- MgS (space group Fm-3m), (111) surface: ML-r²SCAN ionization energy 5.78 eV
- BiAgBaSe3 (space group Cmcm), (001) surface: ML-r2SCAN+rVV10 ionization energy 4.88 eV
- Sr2GeSe2S2 (space group P21/m), (111) surface: ML-r2SCAN+rVV10 ionization energy 5.09 eV
- As2S3 (space group Pnma), (101) surface: ML-r2SCAN+rVV10 ionization energy 5.87 eV
- LiH2 (space group P-3m1), (01-11) surface: ML-r2SCAN+rVV10 ionization energy 5.35 eV
- SnCd2O4 (space group C2/m), (11-2) surface: ML-r²SCAN ionization energy 6.17 eV
- HgLi2GeB3AsSe6 (space group Pc), (010) surface: ML-r²SCAN ionization energy 5.31 eV
- Sn12Ge11TeO48 (space group P1), (011) surface: ML-r²SCAN ionization energy 6.86 eV
- ZnNa2SiS4 (space group Pc), (100) surface: ML-r2SCAN+rVV10 ionization energy 5.91 eV
- Sn5Si3O16 (space group Cmmm), (201) surface: ML-r²SCAN ionization energy 7.54 eV
- Cd4SeS3 (space group P3m1), (11-20) surface: ML-r²SCAN ionization energy 6.13 eV
- Zn2SiS2 (space group P3m1), (10-11) surface: ML-r2SCAN+rVV10 ionization energy 5.17 eV
- VYO4 (space group P2/c), (010) surface: ML-r²SCAN ionization energy 7.72 eV
- Sc3GdO6 (space group Ia-3), (111) surface: ML-r²SCAN ionization energy 5.94 eV
- ZnMgP2S6 (space group P-31c), (0001) surface: ML-r2SCAN+rVV10 ionization energy 6.67 eV
- BiBTe3 (space group R-3), (0001) surface: ML-r2SCAN+rVV10 ionization energy 5.27 eV
- LiNa4At5 (space group R-3m), (01-12) surface: ML-r2SCAN+rVV10 ionization energy 5.62 eV
- ReScZnO3As (space group P-4m2), (001) surface: ML-r²SCAN ionization energy 4.73 eV
- Ca2AgSbO6 (space group P21/c), (112) surface: ML-r2SCAN+rVV10 ionization energy 6.39 eV
- Al3LiP2Te2 (space group P-4m2), (001) surface: ML-r²SCAN ionization energy 3.43 eV
- Y5Li3Na2Se5O5 (space group P1), (100) surface: ML-r²SCAN ionization energy 4.66 eV
- AlTlGeW2O8 (space group P-1), (010) surface: ML-r²SCAN ionization energy 4.78 eV
- Mn3Mg2O8 (space group C2/m), (100) surface: ML-r2SCAN+U ionization energy 5.76 eV
- TiSeBr2 (space group Imm2), (132) surface: ML-r2SCAN+rVV10 ionization energy 6.33 eV
- C3H6N14O2 (space group P-1), (001) surface: ML-r2SCAN+rVV10 ionization energy 6.73 eV
- Pb3MgSe2S2 (space group I4/mmm), (001) surface: ML-r2SCAN+rVV10 ionization energy 4.50 eV
- ZrIn3F7 (space group P1), (1-10) surface: ML-r²SCAN ionization energy 5.28 eV
- Mn3Ge2O10 (space group Cm), (010) surface: ML-r²SCAN ionization energy 7.40 eV
- MgTe (space group Pm-3n), (111) surface: ML-r2SCAN+rVV10 ionization energy 5.85 eV
- V4Ta4O15 (space group P21), (001) surface: ML-r²SCAN ionization energy 4.46 eV
- Ga2Mg2O5 (space group P21/m), (10-2) surface: ML-r2SCAN+rVV10 ionization energy 6.22 eV
- ZrCr8Ge3O20 (space group Pmmn), (102) surface: ML-r2SCAN+U ionization energy 5.52 eV